Machine-learning estimates, not calculations

cubic carbon (C) [Fd-3m, no. 227], migration of the Hf_C–V_C pair, diamond-cubic, 1- charge state by estimated DFT (r2SCAN) => migration barrier 9.08 eV
trigonal germanium oxide (GeO2) [P3121, no. 152], interstitial antimony diffusion, α-quartz, 1+ charge state by surrogate DFT (r2SCAN) => migration barrier 0.89 eV
tetragonal zirconium oxide (ZrO2) [P42/nmc, no. 137], interstitial tin diffusion, tetragonal, 4+ charge state by surrogate hybrid DFT (HSE06) => migration barrier 2.67 eV
hexagonal silicon carbide (SiC) [P63mc, no. 186], migration of the Ta_Si–V_Si pair, 4H, 2- charge state by ML-estimated DFT (r2SCAN) => migration barrier 3.32 eV
rhombohedral lithium tantalate (LiTaO3) [R3c, no. 161], interstitial silicon diffusion, rhombohedral, 2+ charge state by estimated DFT (r2SCAN) => migration barrier 1.48 eV
cubic indium sesquioxide (In2O3) [Ia-3, no. 206], interstitial antimony diffusion, bixbyite, 1- charge state by ML-predicted DFT (r2SCAN) => migration barrier 1.34 eV
cubic ordered Si0.5Ge0.5 [F-43m, no. 216], interstitial zirconium diffusion, ordered zinc-blende, 2+ charge state by estimated DFT (r2SCAN) => migration barrier 1.91 eV
tetragonal titania (TiO2) [P42/mnm, no. 136], interstitial fluorine diffusion, rutile, 1- charge state by estimated DFT (r2SCAN) => migration barrier 0.6 eV
cubic indium(III) phosphide (InP) [F-43m, no. 216], interstitial platinum diffusion, zinc-blende, neutral charge state by ML-predicted hybrid DFT (HSE06) => migration barrier 0.79 eV
YF3 [Pnma], N migration by the interstitial mechanism, orthorhombic, charge +3 by estimated hybrid DFT (HSE06) => migration barrier 0.96 eV
trigonal lanthanum(III) oxide (La2O3) [P-3m1, no. 164], interstitial tantalum diffusion, hexagonal, 3+ charge state by ML-estimated DFT (r2SCAN) => migration barrier 1.67 eV
cubic aluminum arsenide (AlAs) [F-43m, no. 216], interstitial tin diffusion, zinc-blende, neutral charge state by ML-predicted DFT (r2SCAN) => migration barrier 1 eV
cubic magnesia (MgO) [Fm-3m, no. 225], interstitial manganese diffusion, rock-salt, neutral charge state by ML-estimated DFT (r2SCAN) => migration barrier 0.2 eV
cubic gallium(III) arsenide (GaAs) [F-43m, no. 216], interstitial tantalum diffusion, zinc-blende, 2+ charge state by ML-estimated hybrid DFT (HSE06) => migration barrier 1.98 eV
tetragonal stannous oxide (SnO) [P4/nmm, no. 129], interstitial silicon diffusion, tetragonal, 2+ charge state by ML-DFT (r2SCAN) => migration barrier 1.01 eV
hexagonal gallium(III) nitride (GaN) [P63mc, no. 186], interstitial hydrogen diffusion, wurtzite, 1- charge state by ML-estimated DFT (r2SCAN) => migration barrier 1.66 eV
cubic dicopper oxide (Cu2O) [Pn-3m, no. 224], interstitial arsenic diffusion, cuprite, 3+ charge state by estimated hybrid DFT (HSE06) => migration barrier 0.89 eV
rhombohedral aluminium oxide (Al2O3) [R-3c, no. 167], interstitial selenium diffusion, corundum, 2+ charge state by ML-predicted hybrid DFT (HSE06) => migration barrier 2.45 eV
cubic yttrium(III) oxide (Y2O3) [Ia-3, no. 206], migration of the P_O–V_O pair, bixbyite, 1+ charge state by ML-hybrid DFT (HSE06) => migration barrier 2.05 eV
ZnTe [F-43m], S migration by the interstitial mechanism, zinc-blende, charge -2 by ML-predicted DFT (r2SCAN) => migration barrier 1.02 eV
InGaAs2 [P-4m2], He migration by the interstitial mechanism, ordered zinc-blende, charge +2 by estimated DFT (r2SCAN) => migration barrier 0.71 eV
cubic titanium mononitride (TiN) [Fm-3m, no. 225], migration of the Ga_N–V_N pair, rock-salt by ML-estimated DFT (r2SCAN) => migration barrier 3.56 eV
ZnS [F-43m], Si migration by the interstitial mechanism, zinc-blende, charge 0 by ML-DFT (r2SCAN) => migration barrier 0.8 eV
cubic molybdenum (Mo) [Im-3m, no. 229], migration of the P_Mo–V_Mo pair, bcc by ML-estimated DFT (r2SCAN) => migration barrier 1.44 eV
monoclinic hafnium dioxide (HfO2) [P21/c, no. 14], interstitial bismuth diffusion, monoclinic, 1+ charge state by ML-estimated DFT (r2SCAN) => migration barrier 2.11 eV
cubic yttrium aluminum garnet (Y3Al5O12) [Ia-3d, no. 230], interstitial tantalum diffusion, garnet, 3+ charge state by surrogate DFT (r2SCAN) => migration barrier 1.49 eV
rhombohedral yttrium oxyfluoride (YOF) [R-3m, no. 166], interstitial gold diffusion, rhombohedral, 1- charge state by estimated DFT (r2SCAN) => migration barrier 1.42 eV
cubic gallium(III) phosphide (GaP) [F-43m, no. 216], interstitial zirconium diffusion, zinc-blende, 2+ charge state by surrogate hybrid DFT (HSE06) => migration barrier 1.79 eV
SnO2 [P42/mnm], H migration by the interstitial mechanism, rutile, charge -1 by ML-hybrid DFT (HSE06) => migration barrier 0.72 eV
ZnO [P63mc], S migration by the interstitial mechanism, wurtzite, charge -2 by ML-predicted DFT (r2SCAN) => migration barrier 0.95 eV
Ga2O3 [C2/m], Lu migration by the vacancy mechanism, β-phase, on Ga's site, paired with a vacancy of Ga, charge -3 by ML-estimated DFT (r2SCAN) => migration barrier 2.1 eV
WSe2 [P63/mmc], Ge migration by the interstitial mechanism, bulk 2H, charge 0 by estimated DFT (r2SCAN) => migration barrier 1.05 eV